Estimates for ideal, clean interfaces

At the estimated r2SCAN+rVV10 level, SRO(010) on top of Ti6Ge5(010) shows a work of separation of 3.59 J/m².

At the estimated r2SCAN+rVV10 level, copper(I) sulfide (101) on top of lanthanum indate (001) shows a work of separation of 0.96 J/m².

According to estimated r2SCAN+rVV10, indium phosphide (110) on top of RuIn3(101) has a work of separation of 1.62 J/m².

According to estimated r2SCAN+rVV10, Ta4N5(001) on top of lithium(100) has a work of separation of 2.06 J/m².

At the estimated r2SCAN+rVV10 level, Pnnm PtGe2(101) on I-42m Cu2CdGeTe4(001) (remark: this method failed a lab check: work of separation) shows a work of separation of 1.02 J/m².

According to estimated r2SCAN+rVV10, titanium digermanide (111) on top of NaTmS2(10-14) (remark: this method failed a lab check: work of separation) has a work of separation of 0.58 J/m².

According to estimated r2SCAN+rVV10, zirconium tritelluride (001) on top of platinum(111) has a work of separation of 1.63 J/m².

At the estimated r2SCAN+rVV10 level, V3Sb(100) on top of tungsten diphosphide (010) shows a work of separation of 3.17 J/m².

According to estimated r2SCAN+rVV10, Nb3Se4(11-20) on top of copper(110) has a work of separation of 1.3 J/m².

At the estimated r2SCAN+rVV10 level, CoPt(001) on top of holmium(10-11) shows a work of separation of 4.44 J/m².

According to estimated r2SCAN+rVV10, Fm-3m Au(111) on Fm-3m Xe(100) (remark: this method failed a lab check: work of separation) has a work of separation of 0.27 J/m².

According to estimated r2SCAN+rVV10, Pm(0001) on top of Mo2GaC(10-10) has a work of separation of 2.82 J/m².

At the estimated r2SCAN+rVV10 level, Pmmn RuB2(110) on I4/mmm Bi2O2Se(112) (remark: this method failed a lab check: work of separation) shows a work of separation of 1.18 J/m².

According to estimated r2SCAN+rVV10, PdGa(110) on top of cesium chloride (110) (remark: this method failed a lab check: work of separation) has a work of separation of 0.44 J/m².

According to estimated r2SCAN+rVV10, Ba3TiS5(001) on top of silver bromide (100) has a work of separation of 0.83 J/m².

At the estimated r2SCAN+rVV10 level, molybdenum(110) on top of PtAl(111) shows a work of separation of 4.11 J/m².

At the estimated r2SCAN+rVV10 level, FeNi3(110) on top of hafnium(10-11) shows a work of separation of 4.52 J/m².

According to estimated r2SCAN+rVV10, Fd-3m LuIr2(111) on Pm-3m VRh3(100) has a work of separation of 5.04 J/m².

At the estimated r2SCAN+rVV10 level, magnesium(0001) on a Ta-terminated tungsten carbide-structured tantalum nitride (10−11) substrate (remark: this method has passed no lab check, and failed one on pairs that react) shows a work of separation of 2.61 J/m².

At the estimated r2SCAN+rVV10 level, rhenium(0001) on a dinickel boride (112) substrate (remark: this method has passed no lab check, and failed one on pairs that react) shows a work of separation of 4.99 J/m².

According to estimated r2SCAN+rVV10, Fm-3m Ac(100) on Fm-3m Ca(100) has a work of separation of 1.33 J/m².

At the estimated r2SCAN+rVV10 level, Cu3Au(111) on top of scandium disilicate (110) (remark: this method failed a lab check: work of separation) shows a work of separation of 0.82 J/m².

According to estimated r2SCAN+rVV10, lanthanum(001) on a B-terminated magnesium diboride (10−14) substrate (remark: this method has passed no lab check, and failed one on pairs that react) has a work of separation of 2.65 J/m².

According to estimated r2SCAN+rVV10, R-3m NaYS2(10-14) on P4/nmm NdOCl(001) has a work of separation of 0.7 J/m².

According to estimated r2SCAN+rVV10, hafnium(0001) on a nickel germanide (210) substrate (remark: this method has passed no lab check, and failed one on pairs that react) has a work of separation of 3.41 J/m².

According to estimated r2SCAN+rVV10, ZrW2(111) on top of germanium(111) (remark: this method failed a lab check: work of separation) has a work of separation of 3.27 J/m².

At the estimated r2SCAN+rVV10 level, yttrium pyrogermanate (001) on top of calcium oxide (100) shows a work of separation of 1.19 J/m².

At the estimated r2SCAN+rVV10 level, LaMg2(100) on top of CaMg2Sb2(10-11) (remark: this method failed a lab check: work of separation) shows a work of separation of 0.99 J/m².

At the estimated r2SCAN+rVV10 level, holmium monotelluride (100) on top of tin(100) shows a work of separation of 1.36 J/m².

At the estimated r2SCAN+rVV10 level, titanium hydride (112) on top of Pd3B(001) shows a work of separation of 2.88 J/m².

According to estimated r2SCAN+rVV10, Sr2In2O5(100) on top of potassium magnesium hydride (110) has a work of separation of 2.12 J/m².

According to estimated r2SCAN+rVV10, Zr3AlN(001) on top of bcc tungsten(110) has a work of separation of 4.26 J/m².